Estimates, from a fitted model

Columns: ML-estimated Debye temperature θ_D [K]; ML-estimated bulk modulus [GPa]; ML-estimated shear modulus [GPa]; ML-estimated energy of formation [eV atom⁻¹]; ML-estimated point of fusion [kelvins]
Eu0.23Sr0.77Co3Ge: 294 97 45 -0.27 1387
Fe<sub>1.9</sub>Ru<sub>0.1</sub>P: 498 176 90 -0.46 1483
ReSb2 (Pmn21): 281 118 65 0.04 1494
Zr2CoIr: 298 166 55 -0.66 1811
HfVSb: 294 121 65 -0.53 1990
Y<sub>2</sub>Ga<sub>5</sub>Br<sub>3</sub>O<sub>9</sub>: 356 83 40 -2.5 1594
Pt0.18Rh0.82: 416 266 130 0.00 2056
W<sub>0.97</sub>Mo<sub>0.03</sub>P<sub>2</sub>: 561 238 130 -0.42 1959
Mo<sub>2</sub>S: 347 163 65 -0.40 1775
Zr5MnSn3: 297 111 63 -0.63 1851
LiN2NdNi2: 392 127 63 -0.75 1481
SrGa2As2: 292 60 39 -0.76 1396
Sn<sub>0.6</sub>P<sub>0.4</sub>: 263 52 35 -0.14 776
CoPSe (P2<sub>1</sub>3, no. 198): 509 149 110 -0.52 1498
La<sub>2</sub>(CO<sub>3</sub>)<sub>3</sub>: 392 76 32 -2.5 1259
S12Sn3Tb4: 293 77 36 -1.5 1477